A fitted model's guesses for known or invented materials

Calculations on the (1 0 4) face of tetragonal V2CrRh9 (P4/mmm, no. 123) with ML-RPBE yield a COOH adsorption energy (RPBE) of -1.1 eV. Calculations on monoclinic KPrGeSe4 (P21, no. 4) (temperature: 300) with ML-r2SCAN+rVV10 yield a lattice contribution to the thermal conductivity at 300 K (directional average, single isotope per element, r2SCAN + BTE) of 0.7 W m-1 K-1. Calculations on Ba12Fe3Bi4Te (P2/m) with ML-r2SCAN+rVV10 yield a CBM effective mass of 0.9 m_0. With ML-r²SCAN, we obtain for orthorhombic RaY2O4 (Cmcm, no. 63) (remark: without LO-TO splitting) an ω_max(Γ) of 574 cm^-1. Calculations on S replacing O in monoclinic magnesium metaphosphate (C2/c, no. 15) (at the chemical potential limit most favorable to the defect) with ML-r2SCAN with HSE06 band edges (remark: further charges may be stable) yield a midgap formation energy of 0.7 eV. With ML-r2SCAN+rVV10, we obtain for monoclinic Ra3GeOsO5 (Pc, no. 7) a CBM effective mass of 1.4 m_0. With ML-r²SCAN, we obtain for TiIn2Te4PdAu3 (P3m1) a shear modulus of elasticity of 18 GPa. Calculations on Na (110) bonded to S-terminated Ti2SC (0001) with ML-r2SCAN+rVV10 (remark: this method failed a lab check) yield a work of interfacial separation per unit area of 1.6 J/m².